Estimated by a model fitted to DFT

ML-estimated hybrid DFT (HSE06) predicts that a defect pair of a copper interstitial and a fluorine interstitial in wurtzite GaN has a complex binding energy for n-type limit, EF = Ec (energy cost of separating the pair) of 0.83 eV.

estimated hybrid DFT (HSE06) predicts that a defect pair of lithium replacing aluminum and a nitrogen interstitial in theta-Al₂O₃ has a complex binding energy for p-type limit, EF = Ev (energy cost of separating the pair) of 1.58 eV.

ML-hybrid DFT (HSE06) gives a defect pair of iodine replacing arsenic and a beryllium interstitial in zinc-blende GaAs a complex binding energy for I_{As}× + Beᵢ× ⇌ (I_{As}–Beᵢ)× (energy cost of separating the pair) of 0.52 eV.

estimated hybrid DFT (HSE06) predicts that Ag on C's site next to Sc on Si's site in 4H-SiC (P63mc) has a complex binding energy for Ag_{C}• + Sc_{Si}× ⇌ (Ag_{C}–Sc_{Si})• (energy cost of separating the pair) of 1.87 eV.